Surrogate-model predictions

wurtzite AlN, nearest-neighbor pair of substitutional C on the N sublattice and an As atom occupying a N site / ML-estimated HSE06 (remark: shallow levels aren't counted) / +3/+2 transition level relative to the CBM (downward): 5.02 eV
cubic BN, S_N-Na_i complex / ML-estimated HSE06 (remark: shallow levels aren't counted) / +2/+1 transition level relative to the CBM (downward): 1.32 eV
monoclinic HfO2, N interstitial with charge +1 / ML-predicted r2SCAN / hopping barrier for long-range diffusion: 2.37 eV
sinoite (Si2N2O), N on O's site next to interstitial Li / ML-predicted HSE06 / complex binding energy for total charge -2: -0.25 eV
silicon, Mg(Si) diffusing via V(Si) in the -1 charge state / surrogate HSE06 / activation energy for migration: 1.92 eV
zinc-blende InP (space group F-43m), F_P-O_i pair / surrogate HSE06 (remark: shallow levels aren't counted) / +2/0 ionization level above the VBM: 0.87 eV
ZrO2, diffusing Cr interstitials [0], monoclinic / surrogate r2SCAN / kinetic barrier to long-range diffusion: 2.39 eV
zinc-blende ZnS (space group F-43m), V_Zn-Mn_i pair / ML-estimated HSE06 / binding energy in the neutral charge state: 4.89 eV
β-Ga2O3 (space group C2/m), Sc atom occupying a Ga site next to a V_O vacancy / ML-estimated HSE06 / binding energy of the neutral pair: -0.17 eV
wurtzite ZnO (space group P63mc), Ag substituting for Zn and a single Cu atom replacing Zn on neighbouring sites / surrogate HSE06 / complex binding energy for total charge 0: 0.26 eV
InGaZnO4 (space group P2/m), K in place of one Zn atom next to substitutional Re on the Ga sublattice, an ordered alloy / ML-predicted HSE06 / fixed-charge binding energy for K_Zn(-1) + Re_Ga(+2) → K_Zn–Re_Ga(+1): 0.7 eV
3C-SiC, nearest-neighbour configuration of one K atom in an interstitial position and a single F interstitial / ML-predicted HSE06 (remark: shallow levels aren't counted) / (+2/0) level measured from the valence band maximum: 0.42 eV
Hf0.5Zr0.5O2 in hafnia's polar orthorhombic form, with Hf and Zr in alternate (001) planes, 1NN complex of interstitial Be with C substituting for O / ML-HSE06 / energy gain upon C_O(0) + Be_i(+2) → C_O–Be_i(+2): 1.13 eV
GaAs (space group F-43m), Cl migration by the vacancy mechanism, zinc-blende, on As's site, paired with a vacancy of As, charge +1 / ML-predicted r2SCAN / diffusion barrier: 2.59 eV
zinc-blende GaP, +3 state of the interstitial Mo atom / surrogate HSE06 / migration barrier: 1.73 eV
θ-Al2O3, F-on-O substitution directly beside one O atom in an interstitial position / surrogate HSE06 / binding energy (positive if they attract) (between neutral defects): 4.1 eV